## GaRhCaSr in R3m, No. 160
ML-r2SCAN+rVV10 results
maximum ρλ over the transport axes: 20.7 ×10⁻¹⁶ Ω m²

## CH2ClHgN5 in P21/c
ML-r2SCAN+rVV10 shifted to the HSE06 gap results
absorption threshold for vertical transitions at α = 10 μm⁻¹: 5.00 eV